Predictions of a model fitted to DFT

| Compound | Method | Work of adhesion W$_{adh}$ for rigid separation [J/m^2] |
|---|---|---|
| NiSi$_2$ (111)/1L InSe contact | ML-r²SCAN+rVV10 | 0.30 |
| RuAl (110)/1L HfS$_2$ contact | ML-r²SCAN+rVV10 | 1.61 |
| TiSe$_2$/1L PtS$_2$ contact | ML-r²SCAN+rVV10 | 0.29 |
| TaC (100)/1L GaTe contact | ML-r²SCAN+rVV10 | 0.56 |
| monolayer α-In2Se3 (tetrahedral In down) on NbN(100) | ML-r²SCAN+rVV10 | 1.47 |
| HfSiS/1L PtTe$_2$ contact | ML-r²SCAN+rVV10 | 0.32 |
| monolayer GeSe on Re(0001) | ML-r²SCAN+rVV10 | 2.69 |
| monolayer GaS on TiN(110) | ML-r²SCAN+rVV10 | 1.87 |
| TiSe$_2$/1L MoSSe (S side down) contact | ML-r²SCAN+rVV10 | 0.28 |
| monolayer GeS on Au(111) | ML-r²SCAN+rVV10 | 0.82 |
| Pd (100)/1L GeS contact | ML-r²SCAN+rVV10 | 2.96 |
| Cd (0001)/1L WS$_2$ contact | ML-r²SCAN+rVV10 | 0.44 |
| Pt (100)/1L PtTe$_2$ contact | ML-r²SCAN+rVV10 | 2.09 |
| NiTe$_2$/1L MoSSe (Se side down) contact | ML-r²SCAN+rVV10 | 0.30 |
| monolayer PtTe2 on In(101) | ML-r²SCAN+rVV10 | 0.57 |
| Ir (110)/1L MoSSe (Se side down) contact | ML-r²SCAN+rVV10 | 1.68 |